Surrogate-model predictions

{"formula": "TlBr(110) on top of BaSiN2(010)", "xc": "surrogate r2SCAN+rVV10", "W_sep [J m⁻²]": 0.54}
{"formula": "Pm-3m SmRh(110) on Pm-3m LaCd(100)", "xc": "surrogate r2SCAN+rVV10", "W_sep [J m⁻²]": 2.25}